- CuRa2O2Cl (#166): ML-r²SCAN + SOC conduction spin splitting coefficient α 0.0000 eV Å
- Al2CuTa (#123): ML-r2SCAN meta-GGA resistivity times mean free path along worst axis 16.8 ×10⁻¹⁶ Ω m²